Rough figures, taken from calculations and perturbed at random.

For the H_i–V_O complex in wurtzite ZnO (P63mc, #186), we find the approximate hybrid DFT (HSE06) metastable (+2/+3) level's depth below the conduction band minimum to be 0.82 eV.
What does approximate hybrid DFT (HSE06) give for the metastable (-2/-1) level's depth below the conduction band minimum of the V_Ti–Nb_Ti complex in antiferrodistortive SrTiO3 (remark: sensitive to the host's soft mode; the perfect host can distort, which the reference lacks; Nb_Ti–v_Ti can rearrange into a lower defect)? about 2.2 eV.
Within approximate hybrid DFT (HSE06), the metastable (0/+1) level's depth below the conduction band minimum for the Se_As–O_As complex in zinc-blende GaAs (F-43m, #216) (remark: the host may rearrange around O_As–Se_As(0)) comes to about 0.76 eV.
Approximate hybrid DFT (HSE06) | B on N's site next to N on B's site in h-BN (P63/mmc) | metastable (-1/0) level's depth below the conduction band minimum | about 0.60 eV
Method: approximate hybrid DFT (HSE06); property: metastable (-1/0) level's depth below the conduction band minimum; structure: the V_Zn–Sn_Ga complex in InGaZnO4 (P2/m, #10, an ordered alloy); value: about 2.07 eV.
With exchange and correlation described by approximate hybrid DFT (HSE06), the metastable (+5/+6) level's depth below the conduction band minimum for Be on Ga's site next to N on O's site in beta-Ga2O3 (C2/m) (remark: Be_Ga–N_O(+6) has rearranged away from the named sites; the host may rearrange around Be_Ga–N_O(+6); Be_Ga–N_O(+6) may not be converged) is about 4.4 eV.
Result for the V_As–V_Al complex in B3 AlAs, approximate hybrid DFT (HSE06) level, metastable (-2/-1) level's depth below the conduction band minimum: about 0.77 eV.
Method: approximate hybrid DFT (HSE06); property: metastable (-4/-3) level's depth below the conduction band minimum; structure: the Y_Hf–Ta_Hf complex in HfZrO4 (Pc, #7, an ordered alloy) (remark: some electrons of Ta_Hf–Y_Hf(-4) may be the host's own); value: about 0.2 eV.
Approximate hybrid DFT (HSE06) | the V_O–Sn_Ga complex in InGaZnO4 (P2/m, #10, an ordered alloy) | metastable (+1/+2) level's depth below the conduction band minimum | 1.97 eV
Next is the V_O–S_O complex in wurtzite ZnO, where approximate hybrid DFT (HSE06) puts the metastable (+1/+2) level's depth below the conduction band minimum at about 0.39 eV.
The short answer is that the approximate hybrid DFT (HSE06) metastable (-2/-1) level's depth below the conduction band minimum for Al on Hf's site next to Sc on Hf's site in HfO2 (Pca21) is about 4.68 eV.
This section concerns the Sr_Hf–Si_Hf complex in ferroelectric orthorhombic HfO2 (remark: the host may rearrange around Si_Hf–Sr_Hf(0)), whose metastable (-1/0) level's depth below the conduction band minimum in approximate hybrid DFT (HSE06) is 4.40 eV.
Property: metastable (+1/+2) level's depth below the conduction band minimum; system: the V_O–Ge_Al complex in α-Al2O3 (remark: Ge_Al–v_O can rearrange into a lower defect); approximate hybrid DFT (HSE06) value: about 5.75 eV.
Approximate hybrid DFT (HSE06) | Al on B's site next to N on B's site in h-BN (P63/mmc) | metastable (-1/0) level's depth below the conduction band minimum | 0.27 eV
In this work, the metastable (-1/0) level's depth below the conduction band minimum for the Ge_C–As_C complex in C (Fd-3m, #227) (remark: As_C–Ge_C(-1) has rearranged away from the named sites; the host may rearrange around As_C–Ge_C(-1)) at the approximate hybrid DFT (HSE06) level is 1.84 eV.
For the F_O–F_O complex in theta-Al2O3, the approximate hybrid DFT (HSE06) metastable (0/+1) level's depth below the conduction band minimum is 1.3 eV.
Approximate hybrid DFT (HSE06) puts the metastable (-2/-1) level's depth below the conduction band minimum for Na on Zn's site next to a vacancy of Zn in wurtzite ZnO (P63mc) at 1.9 eV.
According to approximate hybrid DFT (HSE06), the metastable (+3/+4) level's depth below the conduction band minimum for Al on La's site next to N on O's site in hexagonal La2O3 (P-3m1) equals about 3.1 eV.
